ML estimates for materials that may not exist

When Sr3ZnGe2O8 in P-3m1, no. 164 is calculated with ML-G0W0 with spin-orbit coupling, the predicted VBM–CBM gap is 5.87 eV.
We ran ML-hybrid DFT (HSE06) on LaBiMg6O9 in P21/m, no. 11 and found that its predicted VBM–CBM gap is 2.66 eV.
When AcTiClF6 in P-1, no. 2 is calculated with ML-hybrid DFT (HSE06), the predicted VBM–CBM gap is 4.52 eV.
We ran ML-hybrid DFT (HSE06) on YbZn3Si21P3 in P-3m1, no. 164 and found that its predicted VBM–CBM gap is 0.44 eV.
When C18H14Cl2N2Pd in C2/c, no. 15 is calculated with ML-hybrid DFT (HSE06), the predicted VBM–CBM gap is 3.28 eV.
We ran ML-hybrid DFT (HSE06) on NaAgRe2O8 in P-3m1 and found that its predicted VBM–CBM gap is 4.64 eV.
When Cu2TeSe3 in Immm is calculated with ML-hybrid DFT (HSE06), the predicted VBM–CBM gap is 0.00 eV.
We ran ML-hybrid DFT (HSE06) on AcRe2O8Br in C2/m and found that its predicted VBM–CBM gap is 3.83 eV.
We ran ML-HSEsol on Cs2KNbSe4 in P21/c, no. 14 and found that its predicted VBM–CBM gap is 2.80 eV.
When Sn6TeSe5 in C2/m, no. 12 is calculated with ML-hybrid DFT (HSE06), the predicted VBM–CBM gap is 0.00 eV.
When ordered MoSe0.25S1.75 in P63mc, no. 186 is calculated with ML-hybrid DFT (HSE06), the predicted VBM–CBM gap is 1.34 eV.
We ran ML-hybrid DFT (HSE06) on Li2CaSiTe4 in C2, no. 5 and found that its predicted VBM–CBM gap is 1.72 eV.
We ran ML-hybrid DFT (HSE06) on C18H18N4MnO6 in P-1, no. 2 and found that its predicted VBM–CBM gap is 2.95 eV.
We ran ML-hybrid DFT (HSE06) on Ba5VI4 in I4/m and found that its predicted VBM–CBM gap is 0.00 eV.
We ran ML-hybrid DFT (HSE06) on Sb3Te5P2Au2S6 in Pm and found that its predicted VBM–CBM gap is 0.13 eV.
We ran ML-hybrid DFT (HSE06) on CoNiI6 in C2/m, no. 12 and found that its predicted VBM–CBM gap is 0.00 eV.